Estimates for ideal, clean interfaces

Q: What does ML-r2SCAN+rVV10 give for Gd₃BiO₃(20-1) on AgScSe₂(10-10)?
A: The work of separation W_sep is 1.48 J m-2.

Q: What does ML-r2SCAN+rVV10 give for CoGe(100) on TiIr₃(100)?
A: The work of separation W_sep is 4.17 J m-2.

Q: What does ML-r2SCAN+rVV10 give for Nb₂Se₃(10-1) on Ba₃MgNb₂O₉(11-20) (remark: this method failed a lab check: work of separation)?
A: The work of separation W_sep is 0.94 J m-2.

Task: estimate the ML-r2SCAN+rVV10 result for P63/mmc Ti2AlC(0001) on Ibam Ba2ZnAs2(110) (remark: this method failed a lab check: work of separation).
Answer: work of separation W_sep 1.49 J m-2

Task: estimate the ML-r2SCAN+rVV10 result for TiSi₂(010) [Cmcm] on La₂O₂S(01-11) (remark: this method failed a lab check: work of separation).
Answer: work of separation W_sep 1.23 J m-2

Task: estimate the ML-r2SCAN+rVV10 result for CoAl(110) on CaWO4(112) (scheelite structure) (remark: this method failed a lab check: a work of adhesion's change between two substrates).
Answer: work of separation W_sep 0.78 J m-2

Task: estimate the ML-r2SCAN+rVV10 result for I4/mmm Gd2BiO2(101) on P6/mmm YGa2(10-11).
Answer: work of separation W_sep 1.37 J m-2

Q: What does ML-r2SCAN+rVV10 give for Cu(111) on C-terminated Ti₃AlC(111) (remark: this method has passed no lab check, and failed one on pairs that react)?
A: The work of separation W_sep is 3.35 J m-2.